Approximate values: calculated results with some random noise added.

Within the approximate r2SCAN approximation, the metastable charge-state transition level (0/−) referenced to the VBM for N on O's site next to a vacancy of O in α-SnO (P4/nmm) takes the value 0.25 eV.
The table lists the approximate HSE06 + spin-orbit coupling valence band offset ΔE_v (positive if lower in the second layer) for InP/In0.625Al0.375As0.4375P0.5625 on InP(110) as -0.4 eV.
Using approximate HSE06 + spin-orbit coupling, we find that the conduction band offset ΔE_c (positive if lower in the first layer) for the interface of Al0.0625In0.9375As with Hg0.5Mg0.5S0.25Se0.4375Te0.3125, coherently strained to (110)-oriented GaSb (remark: this method failed a lab check: barrier for electrons) is about 0.34 eV.
The approximate r2SCAN value of the energy of segregation from the germanium interior to the interface for Br as an interstitial at the interface of GaAs on Ge(110) (1.46×10¹⁴ per cm²) (remark: another sort of site lies lower) is -0.32 eV.
Question: For vacancy-mediated Ni diffusion on the Ti sublattice in C54 TiSi2 (Fddd), what is the migration barrier ΔE_m in all three dimensions (upper limit) in approximate r2SCAN? Answer: about 3.87 eV.
